Surrogate-model predictions

crystal; space group; case; method; remark; result
sapphire (Al2O3); -; beryllium substituting for aluminum neighboring calcium substituting for aluminum (Be(Al)–Ca(Al)); ML-DFT-HSE06; -; binding energy (positive if they attract) (Be_Al(-1) + Ca_Al(-1) → Be_Al–Ca_Al(-2)) -0.29 eV
monoclinic HfZrO4; Pc; indium substituting for zirconium neighboring an iron interstitial defect (In(Zr)–Fe(i)), an ordered alloy; estimated DFT-HSE06; -; binding energy (positive if they attract) (In_Zr(-1) + Fe_i(+2) → In_Zr–Fe_i(+1)) 0.61 eV
diamond cubic Si; Fd-3m; Re on Si's site next to interstitial F; surrogate DFT-HSE06; -; binding energy (positive if they attract) (between neutral defects) 1.76 eV
monoclinic ZrO2; P21/c; nitrogen substituting for oxygen neighboring phosphorus substituting for oxygen (N(O)–P(O)); ML-estimated DFT-HSE06; -; binding energy (positive if they attract) (N_O(-1) + P_O(+3) → N_O–P_O(+2)) 2.49 eV
zincite (ZnO); -; sulfur substituting for oxygen neighboring zirconium substituting for zinc (S(O)–Zr(Zn)); surrogate DFT-HSE06; -; binding energy (positive if they attract) (between neutral defects) -0.23 eV
4H-SiC; P63mc; bismuth substituting for carbon neighboring a carbon interstitial (Bi(C)–C(i)); ML-DFT-HSE06; shallow levels aren't counted; transition level below conduction band (+3/+2) 2.66 eV
orthorhombic HfO2; Pca21; interstitial ruthenium (Ru(i)) diffusion, polar orthorhombic, 3+ charge state; estimated DFT-r2SCAN; -; migration barrier 3.29 eV
zinc-blende GaAs; F-43m; C on As's site next to interstitial Co; estimated DFT-HSE06; -; binding energy (positive if they attract) (between neutral defects) 1.82 eV
sphalerite-type CdTe; -; fluorine substituting for tellurium neighboring magnesium substituting for cadmium (F(Te)–Mg(Cd)); estimated DFT-HSE06; shallow levels aren't counted; transition level above valence band (+1/-1) 1.45 eV
InGaZnO4; P2/m; As on Zn's site next to Zn on Ga's site, an ordered alloy; estimated DFT-HSE06; -; binding energy (positive if they attract) (Fermi level at mid-gap) 1.15 eV
tetragonal ZrSiO4; I41/amd; interstitial carbon (C(i)) diffusion, zircon-type, 2- charge state; ML-DFT-HSE06; -; migration barrier 1.31 eV
cubic Ir; Fm-3m; diffusion of iridium-site zinc via iridium vacancies, fcc; surrogate DFT-r2SCAN; -; migration barrier 2.34 eV
2H-AlN; -; niobium substituting for aluminum neighboring the aluminum vacancy (Nb(Al)–V(Al)); ML-predicted DFT-HSE06; shallow levels aren't counted; transition level below conduction band (-2/-3) 0.26 eV
cubic BN; F-43m; interstitial beryllium (Be(i)) diffusion, zinc-blende, 2+ charge state; ML-estimated DFT-r2SCAN; -; migration barrier 1.62 eV
tetragonal HfSiO4; I41/amd; magnesium substituting for hafnium neighboring yttrium substituting for silicon (Mg(Hf)–Y(Si)); ML-estimated DFT-HSE06; -; binding energy (positive if they attract) (Mg_Hf(-1) + Y_Si(0) → Mg_Hf–Y_Si(-1)) 1.39 eV
zincblende InP; -; selenium substituting for phosphorus neighboring a chromium interstitial defect (Se(P)–Cr(i)); estimated DFT-HSE06; -; binding energy (positive if they attract) (between neutral defects) 0.11 eV
trigonal La2O3; P-3m1; interstitial carbon (C(i)) diffusion, hexagonal, neutral charge state; ML-estimated DFT-r2SCAN; -; migration barrier 1.55 eV
Si2N2O; Cmc21; Ge migration by the interstitial mechanism, orthorhombic, charge -2; ML-DFT-r2SCAN; -; migration barrier 0.95 eV
cubic Ge; Fd-3m; diffusion of germanium-site strontium via germanium vacancies, diamond-cubic, 2+ charge state; estimated DFT-r2SCAN; -; migration barrier 2.05 eV
cubic CaF2; Fm-3m; yttrium substituting for calcium neighboring a potassium interstitial defect (Y(Ca)–K(i)); ML-predicted DFT-HSE06; shallow levels aren't counted; transition level below conduction band (+2/0) 1.35 eV
monoclinic Ga2O3; -; carbon substituting for gallium neighboring the gallium vacancy (C(Ga)–V(Ga)); estimated DFT-HSE06; shallow levels aren't counted; transition level above valence band (-1/-2) 1.88 eV
cubic Y2O3; Ia-3; Li on Y's site next to interstitial N; ML-predicted DFT-HSE06; -; binding energy (positive if they attract) (Li_Y(-1) + N_i(+2) → Li_Y–N_i(+1)) 2.96 eV
hexagonal BeO; P63mc; interstitial zirconium (Zr(i)) diffusion, wurtzite, 2+ charge state; ML-predicted DFT-HSE06; -; migration barrier 1.98 eV
cubic Cu2O; Pn-3m; sodium substituting for copper neighboring titanium substituting for copper (Na(Cu)–Ti(Cu)); ML-DFT-HSE06; -; binding energy (positive if they attract) (Na_Cu(0) + Ti_Cu(0) → Na_Cu–Ti_Cu(0)) 0.17 eV